Surrogate-model predictions

{"compound": "3C-silicon carbide", "system": "migration of the Hf_C–Va_C pair, charge state +4", "method": "surrogate hybrid DFT (HSE06)", "migration barrier [eV]": 5.76}
{"compound": "ferroelectric orthorhombic hafnia", "system": "complex of Co at an interstitial site and N at the O position", "method": "ML-predicted hybrid DFT (HSE06)", "remark": "shallow levels aren't counted", "E(2+/+) - E_VBM [eV]": 2.14}